Output of a DFT surrogate for real and hypothetical materials (not simulated directly):

Compound & Method & Remark & Work of separation (WoS) [J m⁻²] \\
\hline
Bi (0001) (R$\bar{3}$m) deposited on ZrSi$_{2}$ (010) (Cmcm) & ML-r²SCAN+rVV10 & this method failed a lab check & 1.39 \\
Pm-3m AuZn(111) on R-3m NaRhO2(0001) & ML-r²SCAN+rVV10 & this method failed a lab check & 1.23 \\
P63mc PbI2(0001) [4H polytype] on F-43m ZnTe(110) & ML-r²SCAN+rVV10 & this method failed a lab check & 0.16 \\
P-3m1 Ge2As2Te5(0001) on Fm-3m Cu(100), fit 2 & ML-r²SCAN+rVV10 & this method failed a lab check & 1.31 \\
P-3m1 CaI2(0001) on Fm-3m Rh(110), fit 3 & ML-r²SCAN+rVV10 & this method failed a lab check & 0.80 \\
P63/mmc Lu(10-10) on P63/mmc Ru(0001) & ML-r²SCAN+rVV10 & this method failed a lab check & 4.08 \\
YPd$_{3}$ (100) (Pm$\bar{3}$m) deposited on BaBiO$_{3}$ (010) (C2/m) & ML-r²SCAN+rVV10 & this method failed a lab check & 2.87 \\
Ba$_{2}$ZrO$_{4}$ (001) (I4/mmm) deposited on KLaS$_{2}$ (10$\bar{1}$4) (R$\bar{3}$m) & ML-r²SCAN+rVV10 & this method failed a lab check & 0.82 \\
CuAl (11$\bar{2}$) (C2/m) deposited on Hf (0001) (P6$_{3}$/mmc) & ML-r²SCAN+rVV10 & this method failed a lab check & 3.61 \\
P63/mmc Nb2AlC(10-10) on I-42m Cu2WS4(001) & ML-r²SCAN+rVV10 & this method failed a lab check & 0.84 \\
Co$_{2}$FeAl (111) (Fm$\bar{3}$m) deposited on GaAs (111)A (F$\bar{4}$3m), fit 3 & ML-r²SCAN+rVV10 & this method failed a lab check & 3.12 \\
W (110) (Im$\bar{3}$m) deposited on ScB$_{2}$ (10$\bar{1}$1) (P6/mmm) & ML-r²SCAN+rVV10 & this method failed a lab check & 4.35 \\